formula & symmetry & functional & result \\
\hline
InPb$_{2}$ & Fd-3m, #227 & ML-r²SCAN & plasmonic figure of merit −ε′/ε″ at 633 nm 1.46 \\
Ba$_{2}$Hg$_{3}$Ir$_{2}$Zn & Cm, #8 & ML-r²SCAN & unscreened plasma energy of the conduction electrons 2.96 eV \\